ML estimates for real and hypothetical materials (not first-principles results):

At the ML-r2SCAN+rVV10 level, the (001) surface of scheelite-type sodium rhenate(VII) shows a valence band maximum below the vacuum level of 8.2 eV.

At the ML-r2SCAN level, Mg₂HgTe₃ (magnesium mercury telluride) [Cmc2₁] shows a clamped-ion dielectric permittivity ε(∞) of 6.4.

At the ML-r2SCAN+rVV10 level, ML MoSSe (Se side down) supported on Sb (011̄2) shows a work of adhesion W_adh for rigid separation of 0.4 J m⁻².

According to ML-r2SCAN+rVV10 with HSE06 band edges, ML SnS supported on VS₂ (remark: this method failed a lab check) has an n-type Schottky barrier height of 1.8 eV.

According to ML-r2SCAN, Re₃Cd on top of amorphous HfO₂ (remark: a learned potential made the glass) has a work of adhesion Wad for rigid separation of 1.0 J m⁻².

According to ML-r2SCAN, the (111) surface of Te6S3O20 [Pmn21] has a valence band maximum below the vacuum level of 7.2 eV.

At the ML-r2SCAN+rVV10 level, Hg₄GeTe₅ [P2₁] shows a hole effective mass of 0.5 mₑ.

According to ML-r2SCAN, Ca₃Al₂Si₃ (calcium aluminum silicide) [Pnma] has a predicted bandgap of 0.0 eV.